crystal & functional & remark & tensile modulus [GPa] \\
\hline
amorphous S$_{0.66}$In$_{0.25}$Ge$_{0.09}$ & ML-r2SCAN+rVV10 & a learned potential made the glass & 30.1 \\